These calculated values have been blurred a little, so none is exact.

Approximate HSE06 + spin-orbit coupling puts the hole barrier from the first layer into the second for aluminum antimonide/Al0.5Ga0.5As0.125Sb0.875 grown on GaSb(001) at about -0.39 eV.
Our approximate r2SCAN estimate of the vacancy formation energy for Mg migration by the vacancy mechanism in Al (Fm-3m, fcc, on Al's site, paired with a vacancy of Al) is about 0.59 eV.
The short answer is that the approximate r²SCAN+rVV10 with HSE06 band edges electron barrier from the lower sheet into the upper for a zirconium trisulfide/hafnium nitride bromide heterobilayer is -0.9 eV.
The binding energy (positive if they attract) (C_Ga(+1) + Si_Ga(+1) → C_Ga–Si_Ga(+2)) that approximate r2SCAN assigns to C on Ga's site next to Si on Ga's site in wurtzite GaN (P63mc) is about -0.01 eV.
Our approximate HSE06 estimate of the binding energy (positive if they attract) (between neutral defects) for the (Si_Al + H_i) complex in θ-aluminum oxide (C2/m) is about 3.78 eV.
For the segregation energy (from the interior of Si0.5Ge0.5) of Pb incorporated on Ge or Si sites at the boundary between the Si0.5Ge0.5 layer and the underlying Si(110) (areal density 1.19 × 10¹⁴ cm⁻²) (remark: the alloy is an ordered stand-in), approximate HSE06 yields about 0.0 eV.
Approximate r2SCAN predicts the unrelaxed work of separation for WSi3 deposited on a-HfO2 (remark: a learned potential made the glass) to be 1.55 J/m².
As for the Se-doped a-Pt0.50Si0.50/Si contact (sample 1, dopant on Si site 1 in plane 1, with 4 Si neighbors), the shift of the electron barrier with approximate HSE06 + spin-orbit coupling comes out at -0.5 eV.
